Surrogate-model predictions

ML-estimated HSE06 run on wurtzite GaN (P63mc), As on the N sublattice in the first coordination shell of one Zr atom in place of a host Ga atom finished: binding energy evaluated at the valence band's top = -0.52 eV
ML-HSE06 run on Si2N2O (Cmc21), single Cl interstitial adjacent to one P atom in place of a host O atom finished: binding energy of the pair in charge state +2 = 1.12 eV
surrogate HSE06 run on GeO2 (P42/mnm), Ga_Ge-V_Ge pair in charge state -5, rutile finished: diffusion barrier = 2.49 eV
ML-estimated HSE06 run on rutile SnO2 (P42/mnm), N on O's site next to interstitial Co finished: complex binding energy with E_F at mid-gap = 0.65 eV
surrogate HSE06 run on InGaZnO4 (P2/m), Al at a site normally held by In as a nearest neighbour of the Te_O substitutional defect, an ordered alloy finished: complex binding energy, Al_In(0) + Te_O(+4) → Al_In–Te_O(+4) = 1.04 eV
surrogate r2SCAN run on BAs (F-43m), Hf migration by the vacancy mechanism, zinc-blende, on B's site, paired with a vacancy of B, charge 0 finished: long-range migration barrier = 3.96 eV
estimated HSE06 run on α-quartz SiO2, carbon on the silicon site next to a beryllium interstitial (remark: shallow levels aren't counted) finished: 0/-2 level, VBM-referenced = 7.31 eV
surrogate HSE06 run on polar orthorhombic HfO2, substitutional Sc on the Hf site adjacent to the Be_Hf substitutional defect (remark: shallow levels aren't counted) finished: distance of the -1/-3 level below the conduction band = 4.25 eV
estimated r2SCAN run on ZrN (Fm-3m), Bi_Zr bound to a nearest-neighbour Zr vacancy, rock-salt finished: hopping barrier for long-range diffusion = 3.75 eV
surrogate HSE06 run on germanium, Mg substituting for Ge and interstitial Cl on neighbouring sites finished: pair binding energy (Mg_Ge(-2) + Cl_i(+1) → Mg_Ge–Cl_i(-1)) = 1.22 eV
ML-estimated HSE06 run on molybdenite (MoS2) (P63/mmc), nearest-neighbour pair of the F_S substitutional defect and substitutional In on the Mo site finished: complex binding energy with E_F at mid-gap = 1.52 eV
ML-estimated HSE06 run on Si-I, complex of a N interstitial and a Si interstitial (remark: shallow levels aren't counted) finished: transition level above valence band (+1/-1) = 1.09 eV
ML-estimated HSE06 run on rhombohedral perovskite LaAlO3, Y on La's site next to Y on La's site (remark: shallow levels aren't counted) finished: ε(+1/0) referenced to the valence band edge = 0.16 eV
ML-estimated HSE06 run on bixbyite In2O3, C on In's site next to Sc on In's site (remark: shallow levels aren't counted) finished: +2/+1 ionization level above the VBM = 0.59 eV
surrogate HSE06 run on 4H-SiC, extra, interstitial manganese atom beside bismuth at a carbon site finished: binding energy for Bi_C(+1) + Mn_i(+2) → Bi_C–Mn_i(+3) = -0.55 eV
surrogate r2SCAN run on Si3N4 (P63/m), Pd migration by the interstitial mechanism, β-phase, charge +2 finished: migration barrier = 0.37 eV
surrogate HSE06 run on In0.5Ga0.5As, with In and Ga in alternate (001) planes (the real alloy is mostly random), +2 state of the interstitial Co atom finished: activation energy for migration = 0.48 eV
ML-estimated HSE06 run on hexagonal La2O3, interstitial H next to interstitial La finished: pair binding energy (H_i(-1) + La_i(0) → H_i–La_i(-1)) = 0.42 eV
ML-predicted HSE06 run on wurtzite BeO, 1NN complex of Sb on the Be sublattice with substitutional F on the O site finished: energy gain upon F_O(+1) + Sb_Be(-1) → F_O–Sb_Be(0) = 2.64 eV
estimated HSE06 run on ZnTe (F-43m), Al on Zn's site next to Ta on Zn's site finished: binding energy when E_F lies at mid-gap = -0.18 eV
ML-predicted HSE06 run on zinc-blende GaP, Si-on-Ga substitution in the first coordination shell of the Fe interstitial finished: binding energy evaluated at the valence band's top = -0.4 eV
ML-HSE06 run on m-ZrO2, single Cl atom replacing O and the Ba-on-Zr substitution side by side finished: binding energy (Fermi level at the conduction band's bottom) = 0.78 eV
ML-estimated HSE06 run on alpha-CaF2, In on Ca's site next to Sb on Ca's site finished: defect-pair binding energy for In_Ca(-1) + Sb_Ca(-2) → In_Ca–Sb_Ca(-3) = 0.09 eV
surrogate HSE06 run on β-Ga2O3, Cu_Ga substitutional defect and an extra C atom between lattice sites on neighbouring sites finished: energy lowering upon pairing, Cu_Ga(-2) + C_i(+1) → Cu_Ga–C_i(-1) = 1.51 eV
surrogate HSE06 run on Hf0.5Zr0.5O2 in hafnia's polar orthorhombic form, with Hf and Zr in alternate (001) planes, F on O's site next to Zr on O's site (remark: shallow levels aren't counted) finished: transition level below conduction band (+7/+5) = 3.42 eV
surrogate HSE06 run on α-Al2O3 (R-3c), Li occupying one Al site with Li occupying one Al site as its nearest neighbour finished: binding energy (positive if they attract) (between neutral defects) = 1.42 eV
estimated HSE06 run on zinc-blende InP, Ge on In's site next to Si on In's site finished: binding energy (positive if they attract) (Ge_In(+1) + Si_In(+1) → Ge_In–Si_In(+2)) = -0.34 eV
estimated HSE06 run on wurtzite AlN, substitutional B on the Al site and Sn substituting for Al side by side finished: defect-pair binding energy for B_Al(0) + Sn_Al(-1) → B_Al–Sn_Al(-1) = 0.72 eV
estimated HSE06 run on cubic GaAs, complex of Al replacing a Ga atom and S replacing an As atom finished: binding energy (positive if they attract) (Al_Ga(0) + S_As(+1) → Al_Ga–S_As(+1)) = 0.07 eV
surrogate HSE06 run on AlAs, interstitial P atoms [+1], zinc-blende finished: diffusion barrier = 0.91 eV
ML-estimated HSE06 run on bulk 2H-WSe2, Co interstitial in the first coordination shell of As occupying one Se site finished: binding energy at E_F = the valence band's top = 0.37 eV
ML-estimated r2SCAN run on CdTe (F-43m), migration of interstitial Si, zinc-blende, charge +2 finished: rate-limiting migration barrier = 0.69 eV